Predictions of a model fitted to DFT for materials that may not exist (not calculations)

- orthorhombic InLa₃Te₆ (No. 36), 300 K: ML-r2SCAN+rVV10 isotopically pure lattice thermal conductivity 1.48 W/m-K
- tetragonal Bi₂FeGeTi₂ (No. 122): ML-HSE06 estimated E_gap 0.47 eV
- orthorhombic Ag₃MgY₄ (No. 47), (103) surface plane: an ML model of the study of adsorption in HSE06+D4 (starting from r2SCAN's structures) HSE06+D4 adsorption energy of sulfur -3.75 eV
- ErGa₃ on top of Cd₂SeTe (001): ML-r2SCAN with HSE06 band edges (remark: this method failed a lab check; 4f levels left out) n-type Schottky barrier height -0.25 eV
- monoclinic ReSi₂ (No. 12), (201̄) surface plane: ML-RPBE RPBE ΔE_ads(*C) 2.41 eV
- hexagonal CuSnY (No. 194): ML-r²SCAN estimated E_gap 0.00 eV
- Ge₂₄.₉Al₁₀.₂O₆₅ glass: an ML model of a learned potential specific mass 3.19 g/cm3
- orthorhombic Ag₁₂In₃Mn (No. 47), (110) surface plane: ML-r²SCAN specific surface energy 0.96 J m⁻²
- Sr₃Sn₄O₁₀(OH)₂ bilayer: ML-r2SCAN+rVV10 (remark: this method failed a lab check) ideal work of separation 0.425 J m⁻²
- monoclinic Ba₂La₄O₁₂PdRu (No. 14): ML-r²SCAN (remark: without LO-TO splitting) maximum zone-center phonon frequency (no LO-TO splitting) 651 cm⁻¹
- tetragonal K₃NbO₈ (No. 121): ML-r²SCAN m_h 5.8 m_0
- cubic Ta (No. 229), dilute limit of Bi doping: ML-r²SCAN enthalpy of solution from the pure element 0.73 eV
- Au (111) on a LaScO₃ (001) substrate: ML-r2SCAN+rVV10 with HSE06 band edges n-type Schottky barrier height 3.26 eV
- orthorhombic CuMnP₂Se₆ (No. 31): ML-r2SCAN+rVV10 shear elastic modulus 13.9 GPa
- orthorhombic BaO₆PaTa (No. 33), (110) surface plane, from the bulk band edges: ML-HSE06 E_vac − E_VBM 6.40 eV
- monoclinic O₈Sr₃V₂ (No. 4), (021) surface plane: ML-r²SCAN specific surface energy 0.70 J m⁻²
- alpha-Al₂O₄Sr, (101̄) surface plane: ML-r²SCAN ΔE_F* (r2SCAN) -0.12 eV
- Ge₂₀Sn₁₃.₃O₆₆.₇ glass: ML-r2SCAN+rVV10 (remark: a learned potential made the glass) gravimetric density 4.96 g/cm3
- Ti10Fe2AsC6 (Imm2): ML-r²SCAN estimated E_gap 0.00 eV
- Ta3NbIn3GaSi8 (Cmc21), (100) surface: ML-r²SCAN work function 4.23 eV
- tetragonal AgO, interstitial hydrogen atom: an ML model of the study of a defect (r2SCAN, against HSE06's band edges) (remark: further charges may be stable) defect formation energy at mid-gap under the most favorable growth conditions 0.35 eV
- UIn2CoWO10 (C2): ML-r2SCAN+U estimated E_gap 1.70 eV
- tetragonal C₃NPbSb₃Y₁₂ (No. 123), (110) surface plane: ML-r²SCAN work function 2.73 eV
- ErGa₂ on top of Si (110): ML-r²SCAN interface energy E_int 0.71 J m⁻²